Learned estimates of DFT results for possibly hypothetical materials (not simulated directly)

[ML-r2SCAN] monoclinic Ca4La5MgInRu2 in P21/m, monoclinic: bulk modulus = 31 GPa
[ML-r²SCAN with HSE06 band edges] orthorhombic Si3Ge2Se5S5 in Pna21, orthorhombic, S monovacancy, defect formation energy minimized over growth conditions (remark: further charges may be stable): formation energy with Fermi level in mid gap = 1.1 eV
[ML-r²SCAN+rVV10] a-AlBaBOxNy (Al:Ba:B = 80:16:4, O:N = 53:47) (remark: a learned potential made the glass): density = 3.6 g/cm³
[an ML model of the study of adsorption in HSE06 (starting from r²SCAN's structures)] monoclinic La12Co5Rh in C2/m, monoclinic, (40-1) slab: adsorption energy of H by HSE06 = -0.8 eV
[ML-r²SCAN+rVV10] (SiO2)0.872(P2O5)0.064(CaO)0.064 glass (remark: a learned potential made the glass): formation energy = -2.9 eV/atom
[ML-r2SCAN] Lu3Cu4Si4 in Immm: energy of formation = -0.7 eV/atom
[ML-r²SCAN with HSE06's shift] a-La0.54Zr0.28Y0.18O1.64 (remark: a learned potential made the glass; this method failed a lab check): predicted Tauc gap = 5.2 eV
[ML-r²SCAN+rVV10 with HSE06 band edges] cubic InSb (110)/cubic SnTe (111) interface: valence offset (film less substrate) = -0.3 eV
[ML-r²SCAN with HSE06 band edges] trigonal Na3OsO5 in P3121, trigonal, N atom occupying an O lattice site (remark: further charges may be stable): transition level above valence band (0/-1) = 1.7 eV
[ML-r²SCAN with HSE06 band edges] Nb3In/Si (111) Schottky contact (remark: this method failed a lab check): electron barrier = 0.3 eV
[ML-r2SCAN] tetragonal Ti2Ga2N in P4/mmm, tetragonal, (001) slab: work function = 4.1 eV
[ML-DD-RSH-CAM] BeSn2O5 in Pbam, Be on Sn's site (remark: further charges may be stable): transition level above valence band (0/-1) = 2.6 eV
[ML-r2SCAN] tetragonal Ti2Mn9Ga in P4/mmm, tetragonal: plasma frequency = 2.9 eV
[ML-r²SCAN+rVV10] orthorhombic K2BaLiSi3Br11 in Cmc21, orthorhombic: energy of formation = -1.4 eV/atom
[ML-r²SCAN+rVV10 with HSE06 band edges] tetragonal ZnGeAs2 (110)/rhombohedral NaInSe2 (01-12) interface: valence offset (film less substrate) = 1.5 eV
[ML-r²SCAN with HSE06 band edges] orthorhombic Be2SiC2 in Ibca, orthorhombic, Mo atom occupying a C lattice site, defect formation energy minimized over growth conditions (remark: further charges may be stable): formation energy with Fermi level in mid gap = 5.9 eV